At the ML-r2SCAN with HSE06 band edges level, a Ge vacancy in NaCa<sub>2</sub>Ge<sub>3</sub>O<sub>8</sub>(OH) in #2 (in the growth limit that most favours this defect) (remark: further charges may be stable) shows a formation energy E<sub>f</sub> of the defect with charge +1 for a Fermi level at the top of the valence band of 3.44 eV.
At the ML-r2SCAN with HSE06 band edges level, an O dopant on a S site in digallium trisulfide in #9 (in the growth limit that most favours this defect) (remark: further charges may be stable) shows a formation energy E<sub>f</sub> of the defect with charge +1 for a Fermi level at the top of the valence band of 0.51 eV.
At the ML-r2SCAN with HSE06 band edges level, a Br dopant on a Se site in IrSbSe in #198 (in the growth limit that most favours this defect) (remark: further charges may be stable) shows a formation energy E<sub>f</sub> of the defect with charge +1 for a Fermi level at the top of the valence band of 0.37 eV.
At the ML-r2SCAN+rVV10 with HSE06 band edges level, an As interstitial in Ga<sub>2</sub>PAs in #115 (in the growth limit that most favours this defect) (remark: further charges may be stable) shows a formation energy E<sub>f</sub> of the defect with charge +1 for a Fermi level at the top of the valence band of 3.02 eV.
According to ML-r2SCAN with HSE06 band edges, a Sb dopant on a Si site in silicon(IV) oxide in #60 (in the growth limit that most favours this defect) (remark: further charges may be stable) has a formation energy E<sub>f</sub> of the defect with charge +1 for a Fermi level at the top of the valence band of -1.17 eV.
According to ML-r2SCAN+rVV10 with HSE06 band edges, Ni on Cd's site in Cd3TeO2 in Cc (in the growth that favours it most) (remark: further charges may be stable) has a formation energy E<sub>f</sub> of the defect with charge +1 for a Fermi level at the top of the valence band of 0.52 eV.
According to ML-r2SCAN with HSE06 band edges, Cl on O's site in BaSi2O5 in Pnma (in the growth that favours it most) (remark: further charges may be stable) has a formation energy E<sub>f</sub> of the defect with charge +1 for a Fermi level at the top of the valence band of -2.34 eV.
At the ML-r2SCAN with HSE06 band edges level, interstitial H in Ag2InAlSe2S2 in Cmmm (in the growth that favours it most) (remark: further charges may be stable) shows a formation energy E<sub>f</sub> of the defect with charge +1 for a Fermi level at the top of the valence band of 0.47 eV.
According to ML-r2SCAN+rVV10 with HSE06 band edges, an As vacancy in MgSnAsP in #24 (in the growth limit that most favours this defect) (remark: further charges may be stable) has a formation energy E<sub>f</sub> of the defect with charge +1 for a Fermi level at the top of the valence band of 1.33 eV.
At the ML-r2SCAN with HSE06 band edges level, a La dopant on a Sr site in SrBe<sub>2</sub>N<sub>2</sub> in #140 (in the growth limit that most favours this defect) (remark: further charges may be stable) shows a formation energy E<sub>f</sub> of the defect with charge +1 for a Fermi level at the top of the valence band of -2.70 eV.
At the ML-r2SCAN with HSE06 band edges level, an Al vacancy in Al<sub>2</sub>GeTe in #122 (in the growth limit that most favours this defect) (remark: further charges may be stable) shows a formation energy E<sub>f</sub> of the defect with charge +1 for a Fermi level at the top of the valence band of 2.09 eV.
According to ML-r2SCAN with HSE06 band edges, a Re dopant on a Ta site in 1:2 ordered perovskite barium magnesium tantalum oxide (in the growth limit that most favours this defect) (remark: further charges may be stable) has a formation energy E<sub>f</sub> of the defect with charge +1 for a Fermi level at the top of the valence band of -2.46 eV.